Within ML-r2SCAN+rVV10, K4ScMn3S8 (P1) is found to have a valence-band hole effective mass of 4.5 m0. ordered CoGe$_{0.75}$Si$_{0.25}$SbO$_6$ (P$\bar{1}$, no. 2) was studied in ML-r2SCAN+rVV10, averaged at 300 K, where its avg. m$_h$* equals 3.3 m0. AlLaB2N4 (P4/mmm) was studied in ML-DFT-r2SCAN, where its valence-band hole effective mass equals 0.96 m0. Within ML-r2SCAN+rVV10, RbYGeTe4 (Pnc2) is found to have a valence-band hole effective mass of 0.60 m0. Cs4 P3 Rb1 Sn1 (P2$_1$/c, no. 14) was studied in ML-r2SCAN+rVV10, where its valence-band hole effective mass equals 4.0 m0. Within ML-DFT-r2SCAN, lanthanum dimolybdate (I4/mmm, no. 139) is found to have a valence-band hole effective mass of 4.0 m0. Ca1 F8 H4 K2 (P4/nnc, no. 126) was studied in ML-DFT-r2SCAN, where its valence-band hole effective mass equals 11.8 m0. Cl1 O4 Tl2 Tm1 (P4/mmm, no. 123) was studied in ML-DFT-r2SCAN, where its valence-band hole effective mass equals 1.27 m0.